Estimated by a model fitted to DFT

When a complex of a Mn dopant on a Ga site and an Y dopant on a Ga site in GaN (gallium nitride) is calculated with ML-DFT-HSE06, the binding energy (positive if they attract) (Mn_Ga(+2) + Y_Ga(0) → Mn_Ga–Y_Ga(+2)) is 0.22 eV.

When a complex of a Hf dopant on a Zr site and a Be interstitial defect in monoclinic zirconia (space group P2<sub>1</sub>/c, no. 14) is calculated with estimated DFT-HSE06, the binding energy (positive if they attract) (Hf_Zr(0) + Be_i(0) → Hf_Zr–Be_i(0)) is 0.05 eV.

When Mn migration by the interstitial mechanism in AlN (space group P63mc) (wurtzite, charge +2) is calculated with ML-estimated DFT-r2SCAN, the migration barrier is 1.89 eV.

When C on B's site next to Zr on B's site in BN (space group F-43m) is calculated with estimated DFT-HSE06, the binding energy (positive if they attract) (between neutral defects) is 1.92 eV.

We ran estimated DFT-HSE06 on Pd<sub>i</sub> migration in SnO<sub>2</sub> (tin dioxide) (space group P4<sub>2</sub>/mnm, no. 136) (rutile, 4+ charge state) and found that its migration barrier is 1.29 eV.

When a complex of an In dopant on a Sr site and a P dopant on a Sr site in tetragonal strontium titanate (space group I4/mcm, no. 140) is calculated with ML-DFT-HSE06, the binding energy (positive if they attract) (In_Sr(0) + P_Sr(-1) + e⁻ → In_Sr–P_Sr(-2)) is 0.29 eV.

We ran estimated DFT-HSE06 on a complex of a P dopant on an O site and a Li interstitial defect in HfZrO<sub>4</sub> (HZO) (space group Pc, no. 7) (alloy with ordered site occupancy) and found that its binding energy (positive if they attract) (between neutral defects) is 3.27 eV.

When a complex of an Ag dopant on an In site and a C interstitial defect in bixbyite indium oxide is calculated with ML-estimated DFT-HSE06 (remark: shallow levels aren't counted), the transition level above valence band (+3/+2) is 0.2 eV.